Estimates for ideal, clean interfaces

Compound & Method & Remark & Interface separation energy [J m-2] \\
\hline
RuGa$_2$(010) with a Mo$_3$B$_2$(110) overlayer & estimated r²SCAN+rVV10 & this method failed a lab check: work of separation & 4.16 \\